Predictions of a model fitted to DFT for materials that may not exist (not calculations)

According to ML-r²SCAN, Sb/Te site exchange in SbAsTe$_{3}$ (R3m, no. 160) (charge: 0) has an energy to exchange two nearby atoms of 0.46 eV.
At the ML-r²SCAN level, Te/Lu site exchange in Lu$_{6}$Te$_{4}$O$_{17}$ (P2/c, no. 13) (charge: 0) shows an energy to exchange two nearby atoms of 1.93 eV.
At the ML-r²SCAN level, Hg and Pt on each other's sites in PtHg (Pm-3m) (charge: 0) shows an energy to exchange two nearby atoms of 0.91 eV.
At the ML-r²SCAN level, Sc/Ge site exchange in Sc$_{6}$Nb$_{6}$Ge$_{11}$ (P2$_{1}$, no. 4) (charge: 0) shows an energy to exchange two nearby atoms of 2.70 eV.
At the ML-r²SCAN level, Na/Si site exchange in Na$_{14}$Si$_{19}$ (R-3c, no. 167) (charge: 0) shows an energy to exchange two nearby atoms of 1.66 eV.
At the ML-r²SCAN level, Nb and C on each other's sites in ScNbCN (R3m) (charge: 0) shows an energy to exchange two nearby atoms of 9.49 eV.
At the ML-r²SCAN level, Br and Pt on each other's sites in Pt3Br2 (Cmcm) (charge: 0) shows an energy to exchange two nearby atoms of 2.57 eV.
According to ML-r2SCAN+rVV10, one praseodymium and one indium atom with their lattice sites swapped in InPr3Sb4 (P-43m, No. 215) (charge: 0) has an energy to exchange two nearby atoms of 2.05 eV.
According to ML-r²SCAN, Fe/Al site exchange in Al$_{6}$Fe$_{7}$ (R-3m, no. 166) (charge: 0) has an energy to exchange two nearby atoms of 0.84 eV.
At the ML-r²SCAN level, Sn/Te site exchange in TeSn$_{2}$ (Fddd, no. 70) (charge: 0) shows an energy to exchange two nearby atoms of 0.90 eV.
According to ML-r²SCAN, Ge and Ho on each other's sites in Ho2Ge2O7 (P41212) (charge: 0) has an energy to exchange two nearby atoms of 3.73 eV.
According to ML-r²SCAN, Al/Fe site exchange in Heusler Ni$_{2}$FeAl (charge: 0) has an energy to exchange two nearby atoms of 0.05 eV.
According to ML-r2SCAN+rVV10, Cd/Be site exchange in Cd$_{7}$BeTe$_{8}$ (F-43m, no. 216) (charge: 0) has an energy to exchange two nearby atoms of -0.14 eV.
According to ML-r²SCAN, N/C site exchange in C$_{7}$H$_{13}$N$_{3}$O$_{5}$ (P3m1, no. 156) (charge: 0) has an energy to exchange two nearby atoms of 0.39 eV.
At the ML-r²SCAN level, Ti and Cu on each other's sites in ScTiCu4 (P4/mmm) (charge: 0) shows an energy to exchange two nearby atoms of 1.57 eV.
At the ML-r²SCAN level, Ga/Hf site exchange in Hf$_{3}$GaN (Cmcm, no. 63) (charge: 0) shows an energy to exchange two nearby atoms of 4.54 eV.